crystal & space group & method & result \\
\hline
Sc8SiP4S3 & R-3m & ML-DFT-r2SCAN & density of states at the Fermi level 0.27 per eV per atom \\
Zr2Re3GeN8 & C2 & ML-DFT-r2SCAN & logarithmic volume derivative of the magnetic moment 1.9 \\